| Crystal | Space group | Theory | Vibrational free energy F_vib at T = 298 K [meV atom⁻¹] |
|---|---|---|---|
| Ti2NdNaO6 | Cm | ML-r2SCAN meta-GGA | 37 |
| NiLi6F8 | Fm-3m | ML-r2SCAN+U | 35 |
| C8H7NS | P2/c | ML-r2SCAN+rVV10 | 191 |
| Rh3ScB2 | P6/mmm | ML-r2SCAN meta-GGA | 9 |
| Nb4Ta2Zr3O21 | P-1 | ML-r2SCAN meta-GGA | 45 |
| Al2RbFrH4 | P1 | ML-r2SCAN meta-GGA | 57 |
| Ba2Lu2(B2O5)(BO3)2 | C2/c | ML-r2SCAN meta-GGA | 63 |
| Bi2SeS2 | R3m | ML-r2SCAN+rVV10 | -46 |
| ZnSrOSe | P63mc | ML-r2SCAN meta-GGA | -14 |
| Cu5Lu2B4O14 | P-1 | ML-r2SCAN meta-GGA | 61 |
| CoZn3V4O15 | P-1 | ML-r2SCAN+U | 48 |
| Tl4MgO9 | P2/c | ML-r2SCAN meta-GGA | 15 |
| FeY4Te6Se | P21/m | ML-r2SCAN meta-GGA | -53 |
| InGeMoCl6 | P42nm | ML-r2SCAN+U | -42 |
| MnNiTeSe | R3m | ML-r2SCAN+rVV10 | -36 |
| CaMgAl2B2Se8 | Cmcm | ML-r2SCAN+rVV10 | -6 |